These calculated values have been blurred a little, so none is exact.

When Pt in Mo at 500 K is treated with approximate r²SCAN, the free energy of segregation to grain boundaries is about -1.4 eV.
When hafnium in copper at 600 K is treated with approximate r²SCAN, the free energy of segregation to grain boundaries is -1.02 eV.
For K solute in hcp Co at 800 K, the approximate r²SCAN free energy of segregation to grain boundaries is -1.6 eV.
Going by approximate r²SCAN, the free energy of segregation to grain boundaries for molybdenum in silver at 850 K should be -0.17 eV.
Applied to potassium in tantalum at 800 K, approximate r²SCAN gives the free energy of segregation to grain boundaries as about -1.92 eV.
